Estimated by a model fitted to DFT

formula	space group	case	theory	remark	transition level above valence band (-2/-3) [eV]
hafnium(IV) oxide (HfO2)	Pca21	Li-La pair (Li_{i}–La_{Hf})	ML-estimated HSE	shallow levels aren't counted	6.03